Neural-network predictions for materials that may not exist.

With ML-r²SCAN, we obtain for amorphous Sn0.52In0.29Si0.19O1.86 (remark: a learned potential made the glass) a static dielectric constant of 12.9.

Calculations on amorphous silicon hafnium oxynitride (Hf/(Si+Hf) = 0.25, N/(N+O) = 0.31) with ML-r²SCAN (remark: a learned potential made the glass) yield a static dielectric constant of 8.1.